Surrogate-model predictions

When C-terminated W2C(110) (ζ-Fe2N type) covered by Al(111) is calculated with estimated r²SCAN+rVV10 (remark: this method has passed no lab check, and failed one on pairs that react), the separation work is 2.7 J/m^2.

We ran estimated r²SCAN+rVV10 on Hf(0001) grown on IrF3(0001) (remark: this method failed a lab check: work of separation) and found that its ideal work of separation (W_sep) is 5.85 J/m^2.

When Re-terminated ReB2(0001) (rhenium diboride type) covered by Mo(110) is calculated with estimated r²SCAN+rVV10 (remark: this method has passed no lab check, and failed one on pairs that react), the separation work is 6.46 J/m^2.

When Sb2Te(0001) grown on LaSeF(0001) is calculated with estimated r²SCAN+rVV10 (remark: this method failed a lab check: work of separation), the ideal work of separation (W_sep) is 0.38 J/m^2.

When Cr2AlC(10-10) grown on KCuO2(110) is calculated with estimated r²SCAN+rVV10 (remark: this method failed a lab check: work of separation), the ideal work of separation (W_sep) is 1.3 J/m^2.

When ZnO2H2(001) grown on SrCN2(11-20) is calculated with estimated r²SCAN+rVV10, the ideal work of separation (W_sep) is 1.06 J/m^2.

When Fm-3m HoAs(100) on F-43m InP(100) is calculated with estimated r²SCAN+rVV10 (remark: this method failed a lab check: work of separation), the ideal work of separation (W_sep) is 1.25 J/m^2.

We ran estimated r²SCAN+rVV10 on P4/mbm Mo3B2(201) on Fm-3m GdSb(100) and found that its ideal work of separation (W_sep) is 2.52 J/m^2.

We ran estimated r²SCAN+rVV10 on Ir(110) grown on PdTe(10-10) and found that its ideal work of separation (W_sep) is 2.82 J/m^2.

When SrHg(100) grown on AgBr(100) is calculated with estimated r²SCAN+rVV10 (remark: this method failed a lab check: work of separation), the ideal work of separation (W_sep) is 1.45 J/m^2.

We ran estimated r²SCAN+rVV10 on Pt(111) grown on Nb5Te4(100) and found that its ideal work of separation (W_sep) is 1.66 J/m^2.

When I-43m Pd16S7(110) on P213 CoSi(110) is calculated with estimated r²SCAN+rVV10, the ideal work of separation (W_sep) is 3.35 J/m^2.